Pnma Sb2S3(100) on Amm2 KNbO3(010) / ML-r2SCAN+rVV10 (remark: this method failed a lab check) / work of separation: 0.43 J/m²
Pnma SrTa2O6(100) on P63mc AlN(11-20), fit 2 / ML-r2SCAN+rVV10 (remark: this method failed a lab check) / work of separation: 1.80 J/m²
L12 ScRh3(111) covered by tetragonal lead chlorofluoride (001) / ML-r2SCAN+rVV10 (remark: this method failed a lab check) / work of separation: 1.28 J/m²
cubic sodium fluoride (100) covered by orthorhombic Ag2GeS3(010) / ML-r2SCAN+rVV10 (remark: this method failed a lab check) / work of separation: 0.25 J/m²
cubic titanium nitride (100) covered by monoclinic SrBi2O4(100) / ML-r2SCAN+rVV10 (remark: this method failed a lab check) / work of separation: 0.60 J/m²
monoclinic arsenic telluride (001) covered by cubic lead sulfide (111) / ML-r2SCAN+rVV10 (remark: this method failed a lab check) / work of separation: 0.33 J/m²
P-3m1 ZrS2(0001) on Fm-3m LiI(100) / ML-r2SCAN+rVV10 (remark: this method failed a lab check) / work of separation: 0.21 J/m²
Pnnm Pd2B(110) on P6/mmm YGa2(11-20) / ML-r2SCAN+rVV10 (remark: this method failed a lab check) / work of separation: 2.74 J/m²
layered hexagonal MgMoN2(10-14) covered by C49 hafnium digermanide (010), fit 2 / ML-r2SCAN+rVV10 (remark: this method failed a lab check) / work of separation: 2.43 J/m²
trigonal SrMg2N2(0001) covered by cubic calcium sulfide (100) / ML-r2SCAN+rVV10 (remark: this method failed a lab check) / work of separation: 0.68 J/m²
wurtzite-stannite Cu2MgSiS4(110) covered by cubic sodium bromide (100) / ML-r2SCAN+rVV10 (remark: this method failed a lab check) / work of separation: 0.27 J/m²
rhombohedral alumina(01-12) covered by tetragonal niobium arsenide (101), fit 2 / ML-r2SCAN+rVV10 (remark: this method failed a lab check) / work of separation: 1.13 J/m²